# Output of a DFT surrogate for real and hypothetical materials (not calculations)

| compound | theory | Wad (unrelaxed) [J/m2] |
|---|---|---|
| Pd(100)–1L PbI2 interface | ML-r2SCAN+rVV10 | 1.61 |
| Pt(110)–1L PdSe2 interface | ML-r2SCAN+rVV10 | 2.01 |
| W(110)–1L MoS2 interface | ML-r2SCAN+rVV10 | 1.91 |
| Ni(111)–1L MoSSe (S side down) interface | ML-r2SCAN+rVV10 | 1.48 |